Output of a DFT surrogate for known or invented materials (not simulated directly):

orthorhombic intermetallic Ag<sub>8</sub>Ir<sub>3</sub>Pt<sub>2</sub> in No. 65 by ML-r2SCAN -> unscreened free-electron (Drude) plasma energy 4.65 eV
hexagonal scandium lead selenide Sc<sub>5</sub>Pb<sub>3</sub>Se in No. 193 by ML-r2SCAN -> unscreened free-electron (Drude) plasma energy 1.64 eV
tetragonal molybdenum tin bismuth carbide Mo<sub>4</sub>SnBiC<sub>2</sub> in No. 140 by ML-r2SCAN -> unscreened free-electron (Drude) plasma energy 3.96 eV
orthorhombic zirconium titanium boride ZrTiB<sub>4</sub> in No. 71 by ML-r2SCAN -> unscreened free-electron (Drude) plasma energy 4.11 eV
orthorhombic intermetallic Zr<sub>2</sub>Al<sub>3</sub> in No. 65 by ML-r2SCAN -> unscreened free-electron (Drude) plasma energy 3.80 eV
monoclinic intermetallic YAu<sub>2</sub>AgGa<sub>2</sub> in No. 10 by ML-r2SCAN -> unscreened free-electron (Drude) plasma energy 5.45 eV
hexagonal intermetallic HfPdGa in No. 189 by ML-r2SCAN -> unscreened free-electron (Drude) plasma energy 2.87 eV
monoclinic tantalum molybdenum oxide Ta<sub>2</sub>MoO<sub>6</sub> in No. 12 by ML-r2SCAN+rVV10 -> unscreened free-electron (Drude) plasma energy 1.91 eV
Ni4Cu3 in I4/mmm by ML-r2SCAN -> unscreened free-electron (Drude) plasma energy 6.19 eV
monoclinic strontium platinum antimonide SrPt<sub>3</sub>Sb<sub>2</sub> in No. 12 by ML-r2SCAN -> unscreened free-electron (Drude) plasma energy 3.30 eV
Y3CoCa in C2/m by ML-r2SCAN -> unscreened free-electron (Drude) plasma energy 1.70 eV
rhombohedral Os<sub>4</sub>Fe<sub>2</sub>InTi<sub>3</sub>La<sub>2</sub> in No. 160 by ML-r2SCAN -> unscreened free-electron (Drude) plasma energy 2.27 eV
Ca5AuGa4 in P4/mmm by ML-r2SCAN -> unscreened free-electron (Drude) plasma energy 5.88 eV
orthorhombic Mo<sub>6</sub>Ti<sub>3</sub>Ta<sub>2</sub>HfSe<sub>4</sub> in No. 38 by ML-r2SCAN -> unscreened free-electron (Drude) plasma energy 2.99 eV
cubic niobium iridium germanide Nb<sub>6</sub>IrGe in No. 200 by ML-r2SCAN -> unscreened free-electron (Drude) plasma energy 3.27 eV
trigonal strontium lanthanum lutetium phosphide SrLaLu<sub>2</sub>P<sub>2</sub> in No. 164 by ML-r2SCAN -> unscreened free-electron (Drude) plasma energy 2.24 eV
monoclinic intermetallic ScZr<sub>4</sub>Ru in No. 12 by ML-r2SCAN -> unscreened free-electron (Drude) plasma energy 3.01 eV
hexagonal intermetallic SrAg<sub>3</sub>In<sub>2</sub> in No. 194 by ML-r2SCAN -> unscreened free-electron (Drude) plasma energy 5.49 eV
orthorhombic intermetallic Y<sub>2</sub>RhCuZn<sub>4</sub> in No. 38 by ML-r2SCAN -> unscreened free-electron (Drude) plasma energy 4.19 eV
Nb2AlRh9 in P4/mmm by ML-r2SCAN -> unscreened free-electron (Drude) plasma energy 5.13 eV
orthorhombic intermetallic RhPdFe in No. 42 by ML-r2SCAN -> unscreened free-electron (Drude) plasma energy 4.36 eV
orthorhombic intermetallic Y<sub>2</sub>Fe<sub>3</sub>Al<sub>9</sub> in No. 63 by ML-r2SCAN -> unscreened free-electron (Drude) plasma energy 2.03 eV
MgCu4PdS2 in Cmm2 by ML-r2SCAN -> unscreened free-electron (Drude) plasma energy 2.67 eV
TaWFe4 in F-43m by ML-r2SCAN -> unscreened free-electron (Drude) plasma energy 3.40 eV